According to ML-r2SCAN, a-Hf–Al–Y–O (14.5 at.% Hf, 14.5 at.% Al, 8.2 at.% Y and 62.9 at.% O) (remark: a learned potential made the glass) has a static relative permittivity εr of 15.3.

According to ML-r2SCAN, a-Te–La–O (26.1 at.% Te, 8.7 at.% La and 65.2 at.% O) (remark: a learned potential made the glass) has a static relative permittivity εr of 18.8.

According to ML-r2SCAN, a-Zn–Ta–Ba–O (23.9 at.% Zn, 9.8 at.% Ta, 9 at.% Ba and 57.4 at.% O) (remark: a learned potential made the glass) has a static relative permittivity εr of 15.0.

At the ML-r2SCAN level, a-Ba–Hf–Ti–O (18.6 at.% Ba, 14.2 at.% Hf, 6.7 at.% Ti and 60.5 at.% O) (remark: a learned potential made the glass) shows a static relative permittivity εr of 15.1.

At the ML-r2SCAN level, amorphous Ag32Ni30Hf29In9 oxide (remark: a learned potential made the glass) shows a static relative permittivity εr of 17.1.

At the ML-r2SCAN level, a-Si–Nb–Bi–La–O (15.2 at.% Si, 9.9 at.% Nb, 4.3 at.% Bi, 3.6 at.% La and 67 at.% O) (remark: a learned potential made the glass) shows a static relative permittivity εr of 12.1.

According to ML-r2SCAN, amorphous B52Zn22Ca16Si10 oxide (remark: a learned potential made the glass) has a static relative permittivity εr of 7.24.

At the ML-r2SCAN level, a-Al–Ga–O (26 at.% Al, 14 at.% Ga and 60 at.% O) (remark: a learned potential made the glass) shows a static relative permittivity εr of 9.6.